| crystal | symmetry | functional | remark | result |
|---|---|---|---|---|
| IrZnTeO6 (2L) | - | ML-r2SCAN+rVV10 | this method failed a lab check | work of separation W_sep 0.460 J/m^2 |
| orthorhombic InGa6Si | Amm2 | ML-DFT-r2SCAN | - | predicted VBM–CBM gap 0.00 eV |